Rough figures, taken from calculations and perturbed at random

With approximate HSE06, we obtain for the interstitial Ni atom carrying total charge +2 in bixbyite Y2O3 (unpaired electrons: 2) a hopping barrier for long-range diffusion (in all three dimensions) of 1.27 eV.